Estimated by a model fitted to DFT

surrogate r²SCAN+rVV10 predicts that a Bi(0001) coating on MoN(10−11) (remark: this method has passed no lab check, and failed one on pairs that react) has an interfacial cleavage energy of 1.39 J/m2.

surrogate r²SCAN+rVV10 predicts that Pnma MoGe2(100) with an I4/mcm W2B(101) overlayer has a work of separation (WoS) of 4.05 J/m2.

surrogate r²SCAN+rVV10 gives P-3m1 Sc2C(0001) with a Fd-3m SrPd2(100) overlayer a work of separation (WoS) of 2.76 J/m2.

surrogate r²SCAN+rVV10 gives Cmcm NbB(010) with a Pnma Cr3C(010) overlayer a work of separation (WoS) of 5.56 J/m2.

surrogate r²SCAN+rVV10 gives Fm-3m DyH2(110) on C2/m BaBiO3(10-1) (remark: this method failed a lab check: work of separation) a work of separation (WoS) of 2.83 J/m2.

surrogate r²SCAN+rVV10 predicts that Pnma NaMgF3(001) on P21/c LaTaO4(100) has a work of separation (WoS) of 0.99 J/m2.

surrogate r²SCAN+rVV10 gives Fm-3m HfB12(110) on P6/mmm ScB2(11-20) a work of separation (WoS) of 4.66 J/m2.

surrogate r²SCAN+rVV10 gives I4/mcm CuAl2(101) with an Im-3m Fe(100) overlayer a work of separation (WoS) of 3.67 J/m2.

surrogate r²SCAN+rVV10 gives Cmc21 Cs2S3(110) with a P63/mmc Ti2AlN(0001) overlayer (remark: this method failed a lab check: work of separation) a work of separation (WoS) of 1.45 J/m2.

surrogate r²SCAN+rVV10 predicts that I41md NbAs(001) on P-4m2 AlInAs2(112) [zincblende (110)] (remark: this method failed a lab check: work of separation) has a work of separation (WoS) of 2.48 J/m2.

surrogate r²SCAN+rVV10 predicts that a Mg(0001) coating on Y-terminated YB2(0001) (remark: this method has passed no lab check, and failed one on pairs that react) has an interfacial cleavage energy of 1.63 J/m2.

surrogate r²SCAN+rVV10 gives I4/mcm Ba3TiS5(001) with a Fm-3m Ni(111) overlayer (remark: this method failed a lab check: work of separation) a work of separation (WoS) of 1.25 J/m2.

surrogate r²SCAN+rVV10 gives R-3m RbLuS2(0001) with a Pmmn RuB2(100) overlayer (remark: this method failed a lab check: work of separation) a work of separation (WoS) of 0.43 J/m2.

surrogate r²SCAN+rVV10 predicts that Pa-3 ZnSe2(110) on Fm-3m PbSe(100) has a work of separation (WoS) of 0.47 J/m2.

surrogate r²SCAN+rVV10 gives Fm-3m Co2MnSi(211) with a Pm-3m CoGa(110) overlayer a work of separation (WoS) of 3.67 J/m2.

surrogate r²SCAN+rVV10 predicts that Fm-3m Co2MnGa(100) with an I4/mmm HfH2(101) overlayer has a work of separation (WoS) of 3.61 J/m2.

surrogate r²SCAN+rVV10 predicts that P4/mmm MnPt(101) with a P4/mmm CoPt(100) overlayer has a work of separation (WoS) of 3.95 J/m2.

surrogate r²SCAN+rVV10 gives Cmcm YGe(010) with an I4/mmm In(001) overlayer a work of separation (WoS) of 1.49 J/m2.

surrogate r²SCAN+rVV10 gives P63/mmc Be(0001) with a Cmcm LaRh(010) overlayer a work of separation (WoS) of 2.22 J/m2.

surrogate r²SCAN+rVV10 gives P6/mmm ZrB2(0001) on Fm-3m LaN(100) (remark: this method failed a lab check: work of separation) a work of separation (WoS) of 2.09 J/m2.

surrogate r²SCAN+rVV10 gives Pbcn Mo2C(101) with a R32 Ni3S2(10-11) overlayer a work of separation (WoS) of 2.63 J/m2.

surrogate r²SCAN+rVV10 gives F-43m CuI(100) with a P-6m2 LiPd(10-10) overlayer (remark: this method failed a lab check: work of separation) a work of separation (WoS) of 0.93 J/m2.

surrogate r²SCAN+rVV10 gives P2/c ScNbO4(110) with an I-42d CuGaS2(103) overlayer a work of separation (WoS) of 0.61 J/m2.

surrogate r²SCAN+rVV10 predicts that Fm-3m Rb2Te(111) with a P-3m1 ZrSe2(0001) overlayer has a work of separation (WoS) of 0.26 J/m2.

surrogate r²SCAN+rVV10 predicts that P-3m1 Nd2O3(0001) with a Fm-3m Co2MnSi(211) overlayer (remark: this method failed a lab check: work of separation) has a work of separation (WoS) of 1.56 J/m2.

surrogate r²SCAN+rVV10 predicts that a Pb(001) coating on YAlO3(001) (remark: this method failed a lab check: a work of adhesion's change between two substrates) has an interfacial cleavage energy of 0.5 J/m2.

surrogate r²SCAN+rVV10 gives P42/nmc Nb4O5(100) with a P-3m1 HfTe2(0001) overlayer a work of separation (WoS) of 1.25 J/m2.

surrogate r²SCAN+rVV10 predicts that I-42m Cu2CdSiTe4(103) with an Im-3m W(110) overlayer (remark: this method failed a lab check: work of separation) has a work of separation (WoS) of 2.37 J/m2.

surrogate r²SCAN+rVV10 predicts that P6/mmm YB2(10-10) with an I4/m Ti5Te4(100) overlayer has a work of separation (WoS) of 1.68 J/m2.

surrogate r²SCAN+rVV10 gives Cmmm Ta5B6(010) on Fm-3m Co2FeSi(110) a work of separation (WoS) of 5.61 J/m2.

surrogate r²SCAN+rVV10 gives a Ni(111) coating on Nb2C(01−12) (remark: this method has passed no lab check, and failed one on pairs that react) an interfacial cleavage energy of 3.77 J/m2.

surrogate r²SCAN+rVV10 gives R-3 CaSnF6(11-20) with a P63/mmc Mg(10-10) overlayer (remark: this method failed a lab check: work of separation) a work of separation (WoS) of 2.45 J/m2.